Estimates for ideal, clean interfaces

Formula	Functional	Remark	Work of separation [J/m²]
cubic ThRh₃(111) deposited on hexagonal Cr₂AlC(0001)	ML-estimated r2SCAN+rVV10	-	4.86
orthorhombic Ir₂Si(010) deposited on cubic Li(100)	ML-estimated r2SCAN+rVV10	-	2.96
Nb-ended aluminium diboride-structured NbB₂(0001) covered by Mo(110)	ML-estimated r2SCAN+rVV10	this method has passed no lab check, and failed one on pairs that react	5.51
P21/c Co2Al9(011) on Pm-3m YZn(110)	ML-estimated r2SCAN+rVV10	-	2.65
Cmcm ZrSi2(010) on P-31m CaSb2O6(10-12)	ML-estimated r2SCAN+rVV10	this method failed a lab check: work of separation	3.02
cubic YH₂(110) deposited on orthorhombic Pd₂B(010)	ML-estimated r2SCAN+rVV10	-	2.42
rhombohedral Sb(0001) deposited on cubic Ir₃Ge₇(110)	ML-estimated r2SCAN+rVV10	-	1.13
orthorhombic Ca₃Ti₂O₇(100) deposited on cubic LaAlO₃(110)	ML-estimated r2SCAN+rVV10	-	1.14
monoclinic TaSb₂(201̄) deposited on tetragonal Mo₅Si₃(101)	ML-estimated r2SCAN+rVV10	-	2.37
monoclinic Ni₃Sn₄(100) deposited on orthorhombic Ru₂Si(001)	ML-estimated r2SCAN+rVV10	-	3.52
orthorhombic CuTe(001) deposited on tetragonal MnIr(112)	ML-estimated r2SCAN+rVV10	-	1.48
rhombohedral PtCoO₂(011̄2) deposited on trigonal TiTe₂(0001)	ML-estimated r2SCAN+rVV10	-	0.58
Cmcm InVO4(010) on P21/c TaON(100)	ML-estimated r2SCAN+rVV10	-	1.14
I4/mmm Pt2Si(100) on P63/mmc Ho(0001)	ML-estimated r2SCAN+rVV10	-	4.1
cubic Al(111) deposited on monoclinic Pt₃Si(111̄)	ML-estimated r2SCAN+rVV10	-	3.68
P6/mmm LaZn5(10-10) on P6/mmm MgB2(0001)	ML-estimated r2SCAN+rVV10	-	4.03
X2 oxyorthosilicate-structured Y₂SiO₅(001) covered by Cd(0001)	ML-estimated r2SCAN+rVV10	this method failed a lab check: a work of adhesion's change between two substrates	0.63
Pm-3n Nb3Pt(110) on P63/mmc InSe(0001)	ML-estimated r2SCAN+rVV10	this method failed a lab check: work of separation	2.2
cubic TbZn(100) deposited on rhombohedral CdCN₂(011̄2)	ML-estimated r2SCAN+rVV10	this method failed a lab check: work of separation	2.11
hexagonal AgAlO₂(101̄0) deposited on monoclinic AlWO₄(201̄)	ML-estimated r2SCAN+rVV10	-	0.47
hexagonal Dy(0001) deposited on rhombohedral KTbS₂(101̄4)	ML-estimated r2SCAN+rVV10	this method failed a lab check: work of separation	1.44
Pt3Sn(111) on Ta3N5(110) (pseudobrookite structure)	ML-estimated r2SCAN+rVV10	this method failed its lab check	1.57
tetragonal InBi(001) deposited on cubic LiZn(100)	ML-estimated r2SCAN+rVV10	-	0.93
hexagonal MgMoN₂(101̄2) deposited on cubic AgBr(100)	ML-estimated r2SCAN+rVV10	-	0.75